ML-r²SCAN+rVV10 predicts that monolayer WSi2N4 on TiC(100) has an ideal work of separation (unrelaxed) of 0.40 J/m2. ML-r²SCAN+rVV10 predicts that monolayer MoTe2 on Pd(110) has an ideal work of separation (unrelaxed) of 1.70 J/m2. ML-r²SCAN+rVV10 predicts that monolayer GeS on Ag(100) has an ideal work of separation (unrelaxed) of 0.82 J/m2. ML-r²SCAN+rVV10 gives monolayer antimonene on NiAl(110) an ideal work of separation (unrelaxed) of 1.08 J/m2. ML-r²SCAN+rVV10 gives monolayer ZrS2 on HfSiS an ideal work of separation (unrelaxed) of 0.27 J/m2. ML-r²SCAN+rVV10 predicts that monolayer MoSSe (Se side down) on MoSi2(110) has an ideal work of separation (unrelaxed) of 0.77 J/m2. ML-r²SCAN+rVV10 predicts that single-layer SnS2/Hf(0001) has an ideal work of separation (unrelaxed) of 8.51 J/m2. ML-r²SCAN+rVV10 gives single-layer BiOI/CoSi2(111) an ideal work of separation (unrelaxed) of 0.28 J/m2. ML-r²SCAN+rVV10 predicts that single-layer PtTe2/RhTe2 has an ideal work of separation (unrelaxed) of 0.53 J/m2. ML-r²SCAN+rVV10 gives single-layer SnS2/Td-MoTe2 an ideal work of separation (unrelaxed) of 0.24 J/m2. ML-r²SCAN+rVV10 predicts that single-layer WSi2N4/IrTe2 has an ideal work of separation (unrelaxed) of 0.29 J/m2. ML-r²SCAN+rVV10 gives monolayer GaS on Ag(110) an ideal work of separation (unrelaxed) of 0.50 J/m2.